La0.5Y0.5ScO3/LaYO3 on LaYO3(001) by an ML model of a dielectric-dependent hybrid + spin-orbit coupling (remark: this method failed a lab check) -> hole barrier from the first layer into the second 0.13 eV
Cs2Ac2PaSe6 in C2/m by ML-r2SCAN+rVV10 -> shear modulus 13.4 GPa
Zr6Nb3C2N7 in R-3m, neutral N vacancy defect (Vac_N), N-rich by ML-DFT (r2SCAN) -> defect formation energy 1.92 eV
Fe2PaO6 in P42/mnm by ML-DFT (r2SCAN) -> energy of formation -2.33 eV/atom
VTe2 contact to ML BiOI by ML-r2SCAN+rVV10 with HSE06 band edges (remark: this method failed a lab check) -> electron barrier 0.05 eV
RbCaPS4 in P21/m by ML-DFT (r2SCAN) -> electronic permittivity 3.85
Na6Nb4Al5H30 in Imm2 by ML-DFT (r2SCAN) -> shear modulus 30.8 GPa
glassy (Ga2O3)0.587(TiO2)0.413 by ML-r2SCAN with HSE06's shift (remark: a learned potential made the glass; this method failed a lab check) -> predicted Tauc gap 4.23 eV
R-3 YI3(0001) on Pnma SrZnO2(001) by ML-r2SCAN+rVV10 (remark: this method failed a lab check) -> work of separation 0.35 J/m²
β-Al1.5In0.25Ga0.25O3/β-Al0.5In0.5GaO3 heterostructure, (001) orientation, at the in-plane lattice constant of β-Al0.25In0.25Ga1.5O3 by an ML model of a dielectric-dependent hybrid + spin-orbit coupling (remark: this method failed a lab check) -> electron barrier from the first layer into the second -0.84 eV
ZnSiAsP in Cc, Zn and Si on each other's sites, charge: 0 by ML-DFT (r2SCAN) -> energy to exchange two nearby atoms 1.12 eV
amorphous Te38Ge24S32Se6 by ML-r2SCAN with HSE06's shift (remark: a learned potential made the glass; this method failed a lab check) -> predicted Tauc gap 0.96 eV
Y3AlFeCo3 in P-4m2 by ML-r2SCAN, quasi-harmonic to first order -> mean linear thermal expansion at 300 K by r2SCAN 10.5 10⁻⁶/K
Si2NiB6PdPt6 in P3m1 by ML-DFT (r2SCAN) -> energy of formation -0.28 eV/atom
Cu2Sb on Si(111) by ML-DFT (r2SCAN) -> interface energy 0.51 J/m²
MgPtBi in F-43m by ML-DFT (r2SCAN) (remark: without LO-TO splitting) -> top optical phonon 196 cm-1